Estimated by a model fitted to DFT

Crystal; Space group; Case; Theory; Remark; Result
WSe2; P63/mmc; B migration by the interstitial mechanism, bulk 2H, charge +1; ML-predicted r2SCAN; -; rate-limiting migration barrier 1.07 eV
monoclinic HfO2; P21/c; I occupying one O site paired with the Be_Hf substitutional defect at nearest-neighbour distance; estimated HSE06; -; binding energy of the -3 complex 1.65 eV
wurtzite GaN; -; complex of Mn in place of one Ga atom and a Cu_i interstitial; ML-estimated HSE06; -; binding energy (positive if they attract) (Mn_Ga(0) + Cu_i(+1) → Mn_Ga–Cu_i(+1)) 0.84 eV
rutile SnO2; P42/mnm; La on Sn's site next to interstitial O; estimated HSE06; -; complex binding energy with E_F at mid-gap 0.67 eV
zinc-blende GaAs; -; S at a site normally held by As adjacent to an extra Li atom between lattice sites; ML-HSE06; -; binding energy, neutral complex from neutral partners -0.03 eV
C; Fd-3m; La_C–V_C pair in charge state 0, diamond-cubic; ML-predicted r2SCAN; -; migration enthalpy 9.7 eV
TaN; -; As on the Ta site paired with a Ta vacancy, WC-type; ML-predicted r2SCAN; -; rate-limiting migration barrier 3.2 eV
β-Ga2O3; -; Mo on Ga's site next to Sn on Ga's site; surrogate HSE06; shallow levels aren't counted; +4/+3 level, VBM-referenced 1.01 eV
YF3; -; Pd in interstitial configuration in charge state +2, orthorhombic; estimated HSE06; -; activation energy for migration 1.93 eV
4H-SiC; -; mobile interstitial La [+1]; estimated HSE06; -; activation energy for migration 1.92 eV
AlN; P63mc; interstitial Ta diffusion, wurtzite, charge +3; ML-predicted r2SCAN; -; migration enthalpy 1.92 eV
tetragonal GeO2; -; Ga_Ge-In_Ge pair; estimated HSE06; -; complex binding energy, Ga_Ge(-1) + In_Ge(0) → Ga_Ge–In_Ge(-1) 0.19 eV
hafnon, HfSiO4; -; In on Hf's site next to Ta on Hf's site; estimated HSE06; shallow levels aren't counted; -2/-4 transition level relative to the CBM (downward) 0.37 eV
molybdenite (MoS2); P63/mmc; complex of a Cu_Mo substitution and a Li_i interstitial; estimated HSE06; -; binding energy with the Fermi level at mid-gap 1.09 eV
SnO; P4/nmm; S_O–V_O pair carrying total charge +2, tetragonal; surrogate HSE06; -; migration barrier 1.87 eV
wurtzite ZnO; -; interstitial Fe atom immediately neighbouring the Cr interstitial; surrogate HSE06; -; fixed-charge binding energy for Cr_i(+2) + Fe_i(+1) → Cr_i–Fe_i(+3) -0.63 eV
Al2O3; R-3c; migration of interstitial tungsten, corundum, charge +1; ML-r2SCAN; -; migration barrier 2.83 eV
bixbyite In2O3; -; complex of Al replacing an In atom and Be at an In site; ML-estimated HSE06; -; binding energy in the neutral charge state 0.15 eV
LaAlO3; R-3c; migration of interstitial In, rhombohedral, charge +3; ML-predicted HSE06; -; diffusion barrier 1.18 eV
anatase (TiO2); -; As on O's site next to F on O's site; ML-HSE06; shallow levels aren't counted; +2/0 ionization level above the VBM 2.37 eV
β-Si3N4; -; Ti atom occupying a Si site beside a Br atom occupying a N site; estimated HSE06; -; Fermi-level-dependent binding energy at the valence band's top 0.49 eV
Hf0.5Zr0.5O2 in hafnia's polar orthorhombic form, with Hf and Zr in alternate (001) planes; -; zinc atom occupying a hafnium site paired with a sodium atom at an interstitial site; ML-estimated HSE06; -; binding energy of the complex formed via Zn_Hf(-2) + Na_i(-1) → Zn_Hf–Na_i(-3) 1.13 eV
InGaZnO4; P2/m; Sc substituting for Ga in the first coordination shell of substitutional Mg on the Zn site, an ordered alloy; estimated HSE06; -; binding energy with the Fermi level at mid-gap 0.02 eV
SiGe; F-43m; interstitial B diffusion, ordered zinc-blende, charge 0; ML-estimated r2SCAN; -; kinetic barrier to long-range diffusion 0.74 eV